formula & space group & system & functional & remark & result \\
\hline
RbBi3GeO7 & P63 & (11-20) face & ML-r²SCAN & - & surface energy 0.46 J/m2 \\
Na(110) on SiC(11−20) (4H structure) & - & - & ML-r2SCAN+rVV10 & this method failed a lab check & work of separation 1.28 J/m² \\
Pt(111) on BN(110) (zinc blende structure) & - & - & ML-r2SCAN+rVV10 with HSE06 band edges & - & electron barrier 3.25 eV \\
ZnGa2S4 & Fd-3m & (110) face, from the bulk band edges & ML-HSE & - & ionization potential 7.36 eV \\
NpGaTe4 & Cmc21 & (100) face & ML-r²SCAN & - & ionization potential 5.05 eV \\
YNiO3 & Pnma & - & ML-r2SCAN+U & without LO-TO splitting & highest zone-center phonon 583 cm-1 \\
GaNiO2 & P2/c & (120) face & an ML model of the study of adsorption in HSE06 (starting from r2SCAN+rVV10's structures) & - & adsorption energy of CO by HSE06 -0.75 eV \\
amorphous As62Mg38 oxynitride with 21% N & - & - & ML-HSE & a learned potential made the glass & predicted gap with tail states 3.69 eV \\
RbK2F3 & P-3m1 & - & ML-HSE & - & predicted band gap 8.03 eV \\
Nb2O5-Ta2O5-La2O3-SiO2 glass (14.8 mol% SiO2, 8.3 mol% Ta2O5 and 7.4 mol% La2O3, balance Nb2O5) & - & - & ML-r2SCAN with HSE06's shift & a learned potential made the glass; this method failed a lab check & predicted Tauc gap 4.26 eV \\
SrAg3F6 & P21/c & O substituting for F (OF), in the growth limit that most favours this defect & ML-r2SCAN with HSE06 band edges & further charges may be stable & formation energy with Fermi level in mid gap 1.79 eV \\
amorphous As17Si3S80 & - & - & ML-r²SCAN & a learned potential made the glass & static dielectric constant 5.92 \\